compound & space group & system & functional & remark & result \\
\hline
β-Al0.25In0.25Ga1.5O3/β-Al1.5Ga0.5O3 on β-AlIn0.5Ga0.5O3(010) & - & - & an ML model of a dielectric-dependent hybrid + spin-orbit coupling & this method failed a lab check & valence-band offset (first layer minus the second layer) 0.16 eV \\
Hf₂Ti₄C₃N₁₂ & Pmc2₁, orthorhombic & - & ML-r2SCAN & - & bulk modulus K 148 GPa \\
La3AuN & Pnma & (010) surface & ML-r2SCAN & - & γ_surf 0.86 J m⁻² \\
Rh12ZnBi3 & P-4m2 & - & ML-r2SCAN & - & ωp 2.98 eV \\
ZrB2 & P6/mmm & B migration by the vacancy mechanism, path: the easiest & ML-r2SCAN on a learned potential's paths & - & migration energy barrier 2.02 eV \\
monoclinic Y₂MoO₆ (100) grown on monoclinic arsenic telluride (001) & - & - & ML-r2SCAN+rVV10 with HSE06 band edges & - & valence-band offset (film minus the substrate) -2.35 eV \\
tetragonal AlInAs₂ (112) [zincblende (110)] grown on tetragonal copper gallium diselenide (101) & - & - & ML-r2SCAN+rVV10 with HSE06 band edges & - & valence-band offset (film minus the substrate) 0.11 eV \\
Ti4IrIn & C2/m & - & ML-r2SCAN & - & ωp 2.90 eV \\
In₀.₂₅Ga₀.₇₅As₀.₁₂₅Sb₀.₈₇₅/Ga₀.₂₅Al₀.₇₅Sb interface grown on Al₀.₅Ga₀.₅Sb(001) & - & - & ML-HSE06 + spin-orbit coupling & this method failed a lab check & conduction-band offset (second layer minus the first layer) 0.75 eV \\
MgRh/aluminum nitride (10-10) interface & - & - & ML-r2SCAN & - & interfacial energy γ 2.04 J m⁻² \\
SrYBa₂In₄ & Amm2, orthorhombic & - & ML-r2SCAN & - & ωp 2.32 eV \\
Fr2Cs2K2Na5HfAs5 & I41md & - & ML-r2SCAN & - & bulk modulus K 18.4 GPa \\
Rb4Tl3InTe6Se2 & I4/mmm & - & ML-G0W0 with spin-orbit coupling & - & predicted bandgap energy 1.08 eV \\
Na₂In₂SnSe₆ & C2/m, monoclinic & - & ML-r2SCAN+rVV10 & - & E_form -0.85 eV/atom \\
β-Al0.25In0.25Ga1.5O3/β-Al1.5Ga0.5O3 on β-In0.25Ga1.75O3(010) & - & - & an ML model of a dielectric-dependent hybrid + spin-orbit coupling & this method failed a lab check & valence-band offset (first layer minus the second layer) 0.14 eV \\
amorphous MgAlSiTaOx (Mg:Al:Si:Ta = 42:28:18:12) & - & - & ML-r2SCAN & a learned potential made the glass & per-atom formation energy -2.99 eV/atom \\
Li₇Hf₃SiO₃ & Cmcm, orthorhombic & - & ML-r2SCAN & - & ωp 2.75 eV \\
BiCuCl₂F₂ & P-1, triclinic & - & ML-HSE06 & - & predicted bandgap energy 3.13 eV \\
La4PdGe2 & Cmmm & - & ML-r2SCAN & - & predicted bandgap energy 0.00 eV \\
LaIn₀.₅Al₀.₅O₃/Pb₀.₅Ba₀.₅TiO₃ interface grown on PbTiO₃(001) & - & - & an ML model of a dielectric-dependent hybrid + spin-orbit coupling & this method failed a lab check & valence-band offset (first layer minus the second layer) -1.04 eV \\
amorphous Si₇H₃ (mass density 2.124 g cm⁻³) & - & - & ML-r2SCAN+rVV10 & a learned potential made the glass & Young modulus 83 GPa \\
amorphous Hf-La-O-N (cation ratio Hf:La = 60:40, N/(N+O) = 0.5) & - & - & ML-r2SCAN & a learned potential made the glass & zero-frequency dielectric constant 25.1 \\
ScS2 & Pnma & at 300 K & ML-r2SCAN & - & κ_lat without phonon-isotope scattering 3.7 W/(m K) \\
FrTaB₂S₆ & P4₂/mcm, tetragonal & - & ML-r2SCAN & - & effective mass of a hole (m*h) 1.24 m_0 \\